Machine-learning estimates, not calculations

With surrogate hybrid DFT (HSE06), we obtain for a substitutional Cu impurity at the Ga site adjacent to the Cr interstitial in β-Ga2O3 an Eb for Cu(Ga)⁻¹ + Cr(i)⁺² -> (Cu(Ga)-Cr(i))⁺¹ (> 0 is attractive) of 2.18 eV.

With estimated hybrid DFT (HSE06), we obtain for B on Hf's site next to C on O's site in monoclinic HfO2 (space group P21/c) an Eb for B(Hf)⁻¹ + C(O)⁻² -> (B(Hf)-C(O))⁻³ (> 0 is attractive) of 0.61 eV.

With estimated hybrid DFT (HSE06), we obtain for Ge on Al's site next to interstitial F in alpha-Al2O3 (space group R-3c) an Eb for Ge(Al)⁺¹ + F(i)⁻¹ -> (Ge(Al)-F(i))⁰ (> 0 is attractive) of 0.58 eV.

With estimated hybrid DFT (HSE06), we obtain for a substitutional Nb impurity at the Ga site adjacent to interstitial N in hexagonal GaN an Eb for Nb(Ga)⁺² + N(i)⁰ -> (Nb(Ga)-N(i))⁺² (> 0 is attractive) of 0.88 eV.